Ra2HoCu3O7 [Pmmm, orthorhombic]
functional: ML-r²SCAN
elastic constant (C11): 250 GPa

Cs2Cr2PuS6 [C2/m, monoclinic]
functional: ML-r2SCAN shifted to the HSE06 gap
onset of direct absorption at 10 per μm: 2.48 eV

MgWO4 [C2/c]
functional: ML-r²SCAN
electron density of states mass: 5.0 m_e

GaSbZrO6 [Amm2, orthorhombic], 300 K
functional: ML-r2SCAN+U
frequency below which heat is carried (50%): 85.0 cm-1